Output of a DFT surrogate

compound	space group	functional	estimated bandgap energy [eV]
Sr2OF3	No. 63	ML-r2SCAN+U	3.78
MgHf4(PO4)6	No. 38	ML-r²SCAN	5.66
AlVFe9Ir	No. 123	ML-r²SCAN	0.00
Na3Mg2Zn4B3O12	No. 1	ML-r²SCAN	3.10